ML estimates for known or invented materials.

BaSc10Mg2 [Fmmm, #69] by ML-r2SCAN -> rms Fermi velocity 1.84 ×10⁵ m/s